Estimates, from a fitted model

Columns: ML-estimated volume per atom [Å^3]; ML-estimated bulk modulus B [GPa]; ML-estimated melting point [K]; ML-estimated thermal conductivity κ [W m⁻¹ K⁻¹]
SeS4Br5N3 = 25.5, 12.6, 350, 1.28
ZnCoY = 18.19, 83, 1100, 10.1
LaNi6 (space group Pm-3m) = 13.92, 137, 1600, 30.2
CrBaCF4 = 14.87, 42.0, 1100, 1.34
VGaS2O8 = 12.64, 31.5, 890, 2.75
Dy3NdSe6 = 25.5, 70, 1800, 1.07
MnH7Ti2LiI2O2 = 14.81, 23.2, 830, 1.55
CoBr3 = 26.4, 14.9, 500, 1.28